Estimated by a model fitted to DFT

compound & functional & remark & work of separation [J/m²] \\
\hline
hexagonal copper(II) sulfide (0001)/rhombohedral RbSmSe$_{2}$ (0001) junction & surrogate r2SCAN+rVV10 & this method failed a lab check: work of separation & 0.42 \\
orthorhombic Ba$_{2}$ZnAs$_{2}$ (010)/cubic strontium zirconate (100) junction & surrogate r2SCAN+rVV10 & - & 0.79 \\
gold (111)/sodium tantalate (001) interface & surrogate r2SCAN+rVV10 & this method failed a lab check: a work of adhesion's change between two substrates & 0.56 \\
trigonal tantalum hemicarbide (01-11)/rhombohedral HgIn (10-14) junction & surrogate r2SCAN+rVV10 & - & 2.1 \\
hexagonal tungsten mononitride (10-10)/orthorhombic platinum silicide (011) junction & surrogate r2SCAN+rVV10 & - & 1.34 \\
Fm-3m Ag(100) on C2/m Gd3BiO3(20-1) & surrogate r2SCAN+rVV10 & this method failed a lab check: work of separation & 1.73 \\
hexagonal LaGa$_{2}$ (10-12)/fcc silver (100) junction & surrogate r2SCAN+rVV10 & - & 1.77 \\
c-BN (111)B/rhombohedral thallium antimony telluride (0001) junction & surrogate r2SCAN+rVV10 & - & 0.48 \\
cubic lanthanum hexaboride (111)/fcc cobalt (111) junction & surrogate r2SCAN+rVV10 & - & 2.89 \\
antiperovskite Sr$_{3}$BiN (110)/cubic barium fluoride (110) junction & surrogate r2SCAN+rVV10 & - & 0.72 \\
hexagonal titanium (10-11)/scheelite-type SrZnF$_{4}$ (112) junction & surrogate r2SCAN+rVV10 & this method failed a lab check: work of separation & 2.24 \\
P42/mnm MoO2(100) on Pmmn CuTe(001) & surrogate r2SCAN+rVV10 & - & 0.3 \\
Sc(0001) on GaPO4(01−12) (berlinite structure) & surrogate r2SCAN+rVV10 & this method failed a lab check: a work of adhesion's change between two substrates & 2.92 \\
cubic iron (100)/tetragonal InGaP$_{2}$ (100) [zincblende (110)] junction & surrogate r2SCAN+rVV10 & this method failed a lab check: work of separation & 2.8 \\
tetragonal bismuth oxyiodide (001)/rhombohedral calcium cyanamide (01-12) junction & surrogate r2SCAN+rVV10 & - & 0.25 \\
Pnma PdSi(011) on Cmc21 Si2N2O(100) & surrogate r2SCAN+rVV10 & this method failed a lab check: work of separation & 2.41 \\
anti-ThCr2Si2-type Gd$_{2}$BiO$_{2}$ (001)/titanium disilicide (111) (Fddd) junction & surrogate r2SCAN+rVV10 & - & 2.22 \\
silicon carbide (100) (F-43m)/cubic germanium (100) junction & surrogate r2SCAN+rVV10 & - & 3.14 \\
orthorhombic Zr$_{3}$AlN (010)/cubic rubidium hexachloroplatinate (111) junction & surrogate r2SCAN+rVV10 & this method failed a lab check: work of separation & 2.04 \\
zirconium (0001)/tantalum disilicide (10−11) interface & surrogate r2SCAN+rVV10 & this method has passed no lab check, and failed one on pairs that react & 3.84 \\
Fm-3m PbSe(111) on R-3m Al4C3(0001) & surrogate r2SCAN+rVV10 & - & 0.45 \\
CsCl-type NdZn (100)/hexagonal Pt$_{2}$B (0001) junction & surrogate r2SCAN+rVV10 & - & 3.69 \\
orthorhombic BaPd (111)/orthorhombic tetraindium triselenide (100) junction & surrogate r2SCAN+rVV10 & this method failed a lab check: work of separation & 1.47 \\
cubic TiRu (111)/fcc palladium (110) junction & surrogate r2SCAN+rVV10 & - & 5.23 \\